Machine-learning estimates, not calculations

* monoclinic Hf1 O4 Zr1 in Pc, monoclinic, iodine on the oxygen site next to tellurium on the oxygen site (I_O–Te_O), atomically ordered alloy: ML-HSE06 (remark: shallow levels aren't counted) ε(+1/-1) − E_v 4.73 eV